Estimates for ideal, clean interfaces

Q: What does ML-predicted r2SCAN+rVV10 give for monoclinic V2O5(001)/tetragonal CdZnTe2(112) [zincblende (110)]?
A: The interface separation energy is 0.47 J m-2.

Task: estimate the ML-predicted r2SCAN+rVV10 result for face-centered cubic Au(110)/rhombohedral CaPtF6(01-12) (remark: this method failed a lab check: work of separation).
Answer: interface separation energy 0.61 J m-2

Task: estimate the ML-predicted r2SCAN+rVV10 result for NaCl-type TbN(100)/wolframite-type InNbO4(010).
Answer: interface separation energy 1.93 J m-2

Q: What does ML-predicted r2SCAN+rVV10 give for high-temperature BaGeO3(001)/α-NaFeO2-type KBiS2(11-20)?
A: The interface separation energy is 0.45 J m-2.

Task: estimate the ML-predicted r2SCAN+rVV10 result for trigonal PtSe2(0001)/A15 Nb3Te(111).
Answer: interface separation energy 2.28 J m-2

Q: What does ML-predicted r2SCAN+rVV10 give for tetragonal CuAu(001)/tetragonal Ti4O5(001)?
A: The interface separation energy is 1.85 J m-2.

Task: estimate the ML-predicted r2SCAN+rVV10 result for half-Heusler ZrCoBi(110)/hexagonal MoSe2(0001).
Answer: interface separation energy 0.59 J m-2

Task: estimate the ML-predicted r2SCAN+rVV10 result for P63/mcm Nb5N6(10-12) on P4/mmm CoPt(101).
Answer: interface separation energy 2.27 J m-2

Task: estimate the ML-predicted r2SCAN+rVV10 result for Pnma CoB(210) on P63/mmc Mg(0001).
Answer: interface separation energy 2.59 J m-2

Q: What does ML-predicted r2SCAN+rVV10 give for orthorhombic KO(010)/cubic SiC2N4(100)?
A: The interface separation energy is 0.85 J m-2.

Task: estimate the ML-predicted r2SCAN+rVV10 result for rhombohedral NiS(02-21)/trigonal CaMg2Sb2(10-11) (remark: this method failed a lab check: work of separation).
Answer: interface separation energy 0.79 J m-2

Q: What does ML-predicted r2SCAN+rVV10 give for inverse perovskite K3AuO(110)/bixbyite Dy2O3(110)?
A: The interface separation energy is 0.99 J m-2.

Q: What does ML-predicted r2SCAN+rVV10 give for orthorhombic SrHfO3(010)/tetragonal SrHCl(001)?
A: The interface separation energy is 0.74 J m-2.

Task: estimate the ML-predicted r2SCAN+rVV10 result for orthorhombic Cr3C2(001)/cubic Co3O4(100) (remark: this method failed a lab check: work of separation).
Answer: interface separation energy 4.54 J m-2

Q: What does ML-predicted r2SCAN+rVV10 give for cubic BaNbO3(110)/monoclinic Nb2Se(100)?
A: The interface separation energy is 1.21 J m-2.

Task: estimate the ML-predicted r2SCAN+rVV10 result for face-centered cubic Al(100)/trigonal TiTe2(0001).
Answer: interface separation energy 0.55 J m-2